Estimates, from a fitted model

# ML-estimated band gap [eV]; ML-estimated highest phonon frequency ω_max [cm⁻¹]; ML-estimated hardness [GPa]; ML-estimated Debye temperature [K]; ML-estimated temperature of fusion [K]
La4Se2.2S0.8O4 is 2.2, 492, 4.8, 294, 1900
KNbS3 is 1.2, 439, 1.6, 245, 1200
orthorhombic KFeS2O6 [Pbca] is 3.4, 1150, 3.2, 351, 850
Rb0.02K1.98H3C3N3O4 is 5.0, 2828, 1.5, 301, 560
Li4CdP2 is 1.7, 431, 3.4, 403, 1200
AgZn2AlS4 is 3.2, 446, 2.7, 310, 1500
CoC2S2Br0.8O1.2 [C2/m] is 2.7, 1613, 2.5, 191, 640
CuInS1.9Se0.1 is 1.4, 333, 2.6, 271, 1300
Nb3F8 is 1.3, 643, 6.2, 342, 1200
YPSe is 1.1, 350, 4.6, 340, 1800
cubic CeO2I0.0039Sb0.0003 [Fm-3m] is 3.3, 469, 9, 455, 2900
cubic Al0.95Ga0.05Sb [F-43m] is 1.6, 339, 4.0, 293, 1200
ErGaO3 is 4.9, 694, 12, 486, 2100
Gd2TiMnO6 is 2.1, 702, 8, 445, 2100
Y1.99Sr0.01O2Se is 3.7, 449, 5.9, 412, 2300
BaCu2Si0.92In0.08Se4 is 2.4, 433, 2.8, 237, 1300
Sr3WS5 is 1.4, 417, 3.0, 248, 1700
AgBi0.8Sb0.2PbSe3 is 0.47, 175, 0.71, 163, 990
cubic Si(La3O5)4 [I23] is 5.4, 751, 7.2, 372, 2300
CsCd4In5S12 is 2.4, 359, 2.1, 213, 1200
Rb3Zn12Si6N17 is 3.1, 936, 10, 506, 1600
NaNiPO4 is 4.6, 1118, 5.4, 557, 1500
FNa5O16P4Si4 is 7.2, 1193, 5.0, 515, 1200
Bi1.89Zn0.11Se3 is 0.60, 185, 1.2, 170, 980
Sn0.39Ca0.61S is 2.0, 287, 2.1, 309, 1400
NaI0.75Br0.25 is 5.7, 138, 0.17, 173, 930
Ca4SbPPdO2 is 0.9, 548, 4.6, 298, 1600
PdBr3 is 1.2, 245, 1.1, 139, 510
RbHf0.2Cr1.8O6 is 2.1, 990, 2.5, 235, 870
V4Cu2O11 is 1.7, 957, 6.2, 412, 1300
Ag0.01K0.99F is 9.0, 192, 0.30, 329, 1100
Pd(SO3)2 is 2.4, 1202, 3.7, 244, 610